Values estimated by a neural network for real and hypothetical materials

| Crystal | Symmetry | Functional | Zero point energy [meV/atom] |
|---|---|---|---|
| NaZnP | P4/nmm, tetragonal | ML-r2SCAN meta-GGA | 32.6 |